ML-r2SCAN predicts that Ca5In2Ge2SbP7 (space group R3m) has a ∂Eg/∂p of -1 meV/GPa.
ML-r2SCAN predicts that alluaudite-type NaCdIn2(PO4)3 has a ∂Eg/∂p of 62 meV/GPa.
ML-r2SCAN+U+rVV10 gives AuMoF6 (space group C2/m) a ∂Eg/∂p of -33 meV/GPa.
ML-r2SCAN+U gives CaCu3Cr2Mg2O12 (space group Pn-3) a ∂Eg/∂p of -1 meV/GPa.
ML-r2SCAN predicts that CdAgSeClF5 (space group P2_1/c) has a ∂Eg/∂p of -4 meV/GPa.
ML-r2SCAN+rVV10 predicts that ordered Ga0.875Al0.125P (space group F-43m) has a ∂Eg/∂p of -17 meV/GPa.
ML-r2SCAN gives BiMg2CrO6 (space group R3) a ∂Eg/∂p of 2 meV/GPa.
ML-r2SCAN gives ordered RaCu4Te2.25S0.75 (space group C2/c) a ∂Eg/∂p of -10 meV/GPa.
ML-r2SCAN gives GdHf7O15F (space group P1) a ∂Eg/∂p of 11 meV/GPa.
ML-r2SCAN+rVV10 gives PbOS (space group P3m1) a ∂Eg/∂p of 1 meV/GPa.
ML-r2SCAN gives BeTl3SiP13 (space group Cmm2) a ∂Eg/∂p of -82 meV/GPa.
ML-r2SCAN+U gives PbSn10O17 (space group C2/c) a ∂Eg/∂p of -3 meV/GPa.
ML-r2SCAN+rVV10 gives ordered Mg0.5Zn0.25Cd0.25SeS (space group Amm2) a ∂Eg/∂p of -9 meV/GPa.
ML-r2SCAN gives Hf2MgMnO6 (space group Pm) a ∂Eg/∂p of -25 meV/GPa.
ML-r2SCAN gives HfMn(HN)3 (space group P2_1/c) a ∂Eg/∂p of -28 meV/GPa.
ML-r2SCAN+rVV10 gives C21H30AgF6P (space group R3) a ∂Eg/∂p of -70 meV/GPa.
ML-r2SCAN+rVV10 gives Ba2ThS4 (space group Pbam) a ∂Eg/∂p of -41 meV/GPa.
ML-r2SCAN+rVV10 predicts that Mg8Sb5F (space group P-3) has a ∂Eg/∂p of 7 meV/GPa.
ML-r2SCAN+U gives ZnP2O6 (space group C2/c) a ∂Eg/∂p of 54 meV/GPa.
ML-r2SCAN+rVV10 gives ordered Ba0.25Sr0.75LaAgSe2S (space group Cmcm) a ∂Eg/∂p of -28 meV/GPa.
ML-r2SCAN gives Sr2FeCu2NbO8 (space group I4/mcm) a ∂Eg/∂p of 0 meV/GPa.
ML-r2SCAN gives Ba3ScO4F (space group Pnma) a ∂Eg/∂p of 14 meV/GPa.
ML-r2SCAN+rVV10 gives YAu3S3 (space group Fddd) a ∂Eg/∂p of -112 meV/GPa.